Estimates for ideal, clean interfaces

## BiOCl (001) (matlockite type)/CuZn (110) interface
surrogate r²SCAN+rVV10 results
remark: this method failed a lab check: a work of adhesion's change between two substrates
reversible work per unit area to separate the interface into two free surfaces: 0.3 J m-2

## R-3m ScAlCO(01-12) on Fm-3m PbTe(100)
surrogate r²SCAN+rVV10 results
work per unit area to separate the interface into two free surfaces: 0.44 J m-2

## C2/m Nb₆C₅ (111̄) on an I4/mcm Mo₂B (211) substrate
surrogate r²SCAN+rVV10 results
work per unit area to separate the interface into two free surfaces: 4.02 J m-2

## Fm3̄m NaBr (100) on a P4₂/mnm MgSb₂O₆ (001) substrate
surrogate r²SCAN+rVV10 results
work per unit area to separate the interface into two free surfaces: 0.54 J m-2